According to ML-HSE06, tetragonal francium technetium fluoride (FrTcF8) [P4/nmm, no. 129] has an estimated band gap of 2.54 eV.
At the ML-r2SCAN+rVV10 level, the R-3 ZnGeO3(0001)/F-43m InP(111)A interface, lattice match 2 (remark: this method failed a lab check) shows a work of separation of 1.10 J/m².
According to ML-r2SCAN+rVV10, a neutral Te vacancy in Ba2SnTe2 [P42/mcm] (Te-rich) has a formation energy of 3.21 eV.
At the ML-r²SCAN level, rhombohedral Al1 In2 O6 Sc1 [R-3, no. 148] shows an electronic permittivity by r2SCAN of 4.10.
According to ML-r²SCAN, a CaGe2 contact on AlN(10-10) has an interface energy of 1.49 J/m².
At the ML-r2SCAN with HSE06 band edges level, a substitutional Mg impurity at the In site in orthorhombic gallium indium phosphide (GaIn4P5) [Imm2, no. 44] (remark: further charges may be stable) shows a transition level above valence band (0/-1) of 0.03 eV.
According to ML-r2SCAN+rVV10, triclinic Br1 Fe2 H7 N4 O4 S1 [P-1, no. 2] has a mean electron effective mass of 21.1 m_e.
According to ML-r2SCAN+U, Pb3Ti4O9 [C2] has a hole mass of 1.78 m_e.
According to ML-r2SCAN+rVV10 with HSE06 band edges, Ibam SiSe2(010) with a Pbam Ru5Si3(010) overlayer (remark: this method failed a lab check) has an electron barrier of 0.86 eV.
At the ML-r²SCAN level, rhombohedral hafnium titanium ruthenium germanide (HfTiRu4Ge2) [R-3m, no. 166] shows a shear modulus of 121 GPa.
According to ML-r2SCAN with HSE06 band edges, an YGa6 contact on AlGaN2(0001) (remark: this method failed a lab check) has an electron barrier of 1.56 eV.
At the ML-r²SCAN level, triclinic barium lithium magnesium iodide (BaLi2Mg2I8) [P1, no. 1] shows a static dielectric constant of 8.2.
According to ML-r2SCAN+U, cubic Cs3 F18 K2 Mn3 Rb1 [F-43m, no. 216] has an estimated band gap of 3.45 eV.
According to ML-r²SCAN, a (011)-oriented orthorhombic copper metasilicate surface [Pnma, no. 62] has an ionization energy of 6.78 eV.
At the ML-r2SCAN+rVV10 level, tetragonal strontium gold bismuth antimonide (Sr2Au4Bi3Sb) [P-4m2, no. 115] shows a plasma frequency of 3.78 eV.
According to ML-r²SCAN, amorphous Al79Ga21 oxide (remark: a learned potential made the glass) has a static dielectric constant of 9.2.
At the ML-r²SCAN level, monoclinic Bi2 K3 S8 Se4 Ta3 [P2/c, no. 13] (temperature: 300) shows a mean lattice thermal conductivity with one isotope of each element at 300 K by the Boltzmann equation in r2SCAN of 0.63 W/(m K).
According to ML-r²SCAN, NaRhV2O7 [P21] has a formation energy of -2.11 eV/atom.
According to ML-r2SCAN and r2SCAN+rVV10, monoclinic C10H17N3O5S [P21, no. 4] has a static dielectric constant of 3.99.
According to ML-r²SCAN, tetragonal cadmium silicon phosphide [I-42d, no. 122] (at 300 K) has an isotopically pure lattice thermal conductivity of 13.4 W/(m K).
According to ML-r²SCAN, Y3Al5Ga2Si4Au8 [I4/mmm] has a bulk modulus of 113 GPa.
At the ML-r2SCAN+U level, rhombohedral niobium vanadium molybdenum oxide (NbV2MoO6) [R3, no. 146] shows a bulk modulus of 192 GPa.
According to ML-r2SCAN with HSE06 band edges, a V2AlC contact on 6H-SiC(0001) (remark: this method failed a lab check) has an electron barrier of 0.26 eV.
According to ML-PBEsol, tetragonal Mg8OsAu8Sn10 intermetallic [I-4m2, no. 119] has a shear modulus of 24.8 GPa.
At the ML-r2SCAN+rVV10 level, amorphous Si43C57 at 2.662 g/cm³ (remark: a learned potential made the glass) shows a Young's modulus of 267 GPa.
At the ML-r²SCAN level, rhombohedral nickel aluminum titanium oxide (NiAl6TiO12) [R3, no. 146] shows a bulk modulus of 241 GPa.
According to an ML model of a learned potential, amorphous Mg90Sr10 oxynitride with 27% N has a density of 3.13 g/cm³.
According to ML-r2SCAN+rVV10, a (111)-oriented monoclinic S3 Te1 surface [P21/m, no. 11] (from the bulk band edges) has an ionization energy of 5.25 eV.
According to ML-r2SCAN+rVV10, amorphous La92Ta8 oxynitride with 77% N (remark: a learned potential made the glass) has a density of 6.43 g/cm³.
At the ML-r2SCAN+rVV10 level, SrCa2PbBr8 [Cm] shows a hole mass of 2.36 m_e.
At the ML-r2SCAN+rVV10 level, amorphous Sc32Al21O7H40 (at.%, density 2.482 g/cm³) (remark: a learned potential made the glass) shows a Young's modulus of 125 GPa.
At the ML-r2SCAN+rVV10 level, AlGeTe [R-3m] shows a mean electron effective mass of 0.35 m_e.